Surrogate-model predictions

| formula | functional | remark | result |
|---|---|---|---|
| terbium monotelluride (100) [Fm-3m]/FeAl6(100) [Cmcm] interface | ML-estimated r2SCAN+rVV10 | - | work of separation per unit area 1.08 J m-2 |
| aluminum arsenide (111)A [F-43m]/cadmium sulfide (111)A [F-43m] interface | ML-estimated r2SCAN+rVV10 | - | work of separation per unit area 1.18 J m-2 |
| hafnium oxide (100) [P4_2/nmc]/dicalcium aluminate (010) [Ima2] interface | ML-estimated r2SCAN+rVV10 | - | work of separation per unit area 2.01 J m-2 |
| Ca3VN3(100) [Cmcm]/lanthanum borate (101) [Pnma] interface | ML-estimated r2SCAN+rVV10 | - | work of separation per unit area 1.14 J m-2 |
| YGa2(10-11) [P6/mmm]/silver sulfate (011) [Fddd] interface | ML-estimated r2SCAN+rVV10 | this method failed a lab check: work of separation | work of separation per unit area 1.81 J m-2 |
| magnesium diboride (10-11) [P6/mmm]/TbZn(110) [Pm-3m] interface | ML-estimated r2SCAN+rVV10 | - | work of separation per unit area 2.36 J m-2 |
| dirhodium phosphide (110) [Fm-3m]/CoGa(110) [Pm-3m] interface | ML-estimated r2SCAN+rVV10 | - | work of separation per unit area 3.67 J m-2 |
| platinum(111) deposited on monazite-structured lanthanum phosphate (001) | ML-estimated r2SCAN+rVV10 | this method failed a lab check: a work of adhesion's change between two substrates | interface separation energy 0.87 J m-2 |
| titanium diantimonide (110) [I4/mcm]/hafnium silicate (110) [I4_1/amd] interface | ML-estimated r2SCAN+rVV10 | this method failed a lab check: work of separation | work of separation per unit area 1.44 J m-2 |
| PdGa(110) [P2_13]/tantalum(100) [Im-3m] interface | ML-estimated r2SCAN+rVV10 | - | work of separation per unit area 3.93 J m-2 |
| TaNi2(001) [I4/mmm]/molybdenum phosphide (10-10) [P-6m2] interface | ML-estimated r2SCAN+rVV10 | - | work of separation per unit area 4.56 J m-2 |
| molybdenum mononitride (10-10) [P6_3mc]/Sr3Sn2O7(100) [Cmcm] interface | ML-estimated r2SCAN+rVV10 | this method failed a lab check: work of separation | work of separation per unit area 1.23 J m-2 |
| Pd3Sn(111) [Pm-3m]/magnesium niobate (100) [Pbcn] interface | ML-estimated r2SCAN+rVV10 | this method failed a lab check: work of separation | work of separation per unit area 0.99 J m-2 |
| I-42d CuAlTe2(110) on R3m CsGeI3(11-20) | ML-estimated r2SCAN+rVV10 | - | work of separation per unit area 0.33 J m-2 |
| sodium(100) [Im-3m]/TiGa3(112) [I4/mmm] interface | ML-estimated r2SCAN+rVV10 | - | work of separation per unit area 0.96 J m-2 |
| Pm-3m LaZn(110) on Cmcm CaAg(010) | ML-estimated r2SCAN+rVV10 | - | work of separation per unit area 1.27 J m-2 |
| PdHg(101) [P4/mmm]/aluminum nitride (10-10) [P6_3mc] interface | ML-estimated r2SCAN+rVV10 | this method failed a lab check: work of separation | work of separation per unit area 1.79 J m-2 |
| cerium(111) deposited on trigonal boria-structured boron oxide (01−11) | ML-estimated r2SCAN+rVV10 | this method failed a lab check: a work of adhesion's change between two substrates | interface separation energy 0.97 J m-2 |
| Pm(0001) [P6_3/mmc]/neodymium monoselenide (100) [Fm-3m] interface | ML-estimated r2SCAN+rVV10 | - | work of separation per unit area 1.47 J m-2 |
| magnesium stannide (111) [Fm-3m]/neodymium oxyselenide (0001) [P-3m1] interface | ML-estimated r2SCAN+rVV10 | - | work of separation per unit area 0.93 J m-2 |
| indium bismuthide (102) [P4/nmm]/TbZn(100) [Pm-3m] interface | ML-estimated r2SCAN+rVV10 | - | work of separation per unit area 2.01 J m-2 |
| Fm-3m Pt(100) on Cmc21 ZrGeTe4(010) | ML-estimated r2SCAN+rVV10 | this method failed a lab check: work of separation | work of separation per unit area 1.41 J m-2 |
| P42/mnm IrO2(101) on Cmcm TiSi2(001) | ML-estimated r2SCAN+rVV10 | - | work of separation per unit area 4.11 J m-2 |
| titanium disilicide (010) [Fddd]/MnGa(001) [P4/mmm] interface | ML-estimated r2SCAN+rVV10 | - | work of separation per unit area 3.15 J m-2 |